ML estimates for real and hypothetical materials (not first-principles results):

PdAlZn$_5$ (No. 130) | ML-r2SCAN | permittivity at 633 nm (ε2) 27.4
Ti5Pt2AuC4 (P-3m1) | ML-r2SCAN | permittivity at 633 nm (ε2) 19.5
SiFeCuAl (F-43m) | ML-r2SCAN | permittivity at 633 nm (ε2) 19.8
LaAuIn$_2$Sn (No. 44) | ML-r2SCAN | permittivity at 633 nm (ε2) 25.0
Sc$_4$PdPt$_2$ (No. 166) | ML-r2SCAN | permittivity at 633 nm (ε2) 11.4
BaIn$_2$Al$_4$ (No. 65) | ML-r2SCAN | permittivity at 633 nm (ε2) 29.9
CaY$_4$Bi$_4$Te (No. 139) | ML-r2SCAN | permittivity at 633 nm (ε2) 10.8
NbAu (No. 198) | ML-r2SCAN | permittivity at 633 nm (ε2) 23.7
ScNi$_4$Pt (No. 216) | ML-r2SCAN | permittivity at 633 nm (ε2) 23.6
V$_{10}$Ag$_3$Ir$_3$Pd$_2$ (No. 11) | ML-r2SCAN | permittivity at 633 nm (ε2) 31.0
Ba2Mg3In4 (Cmce) | ML-r2SCAN | permittivity at 633 nm (ε2) 17.8
Zn4Bi3PbO12 (Im-3m) | ML-r2SCAN | permittivity at 633 nm (ε2) 2.2
RhZr$_4$Te$_8$ (No. 164) | ML-r2SCAN | permittivity at 633 nm (ε2) 11.3
La$_6$TaSi$_6$Ir$_4$Os (No. 134) | ML-r2SCAN | permittivity at 633 nm (ε2) 16.1
LaRh$_2$Bi$_3$ (No. 26) | ML-r2SCAN | permittivity at 633 nm (ε2) 19.3
Sr$_3$CaGe$_8$ (No. 71) | ML-r2SCAN | permittivity at 633 nm (ε2) 11.0
Mn3Fe3Re (R-3m) | ML-r2SCAN | permittivity at 633 nm (ε2) 26.3
Fe$_2$CoSb$_6$ (No. 58) | ML-r²SCAN+rVV10 | permittivity at 633 nm (ε2) 25.7
TaIn2 (P63/mmc) | ML-r2SCAN | permittivity at 633 nm (ε2) 21.0
scandium polonide (ScPo) (No. 225) | ML-r2SCAN | permittivity at 633 nm (ε2) 3.5
YTiRuGa$_2$ (No. 119) | ML-r2SCAN | permittivity at 633 nm (ε2) 22.0
AgRh$_3$BAs (No. 63) | ML-r2SCAN | permittivity at 633 nm (ε2) 19.6
Cs$_8$Sb (No. 87) | ML-r2SCAN | permittivity at 633 nm (ε2) 3.2
Ba$_6$Si$_2$SnSb$_{15}$ (No. 99) | ML-r2SCAN | permittivity at 633 nm (ε2) 15.0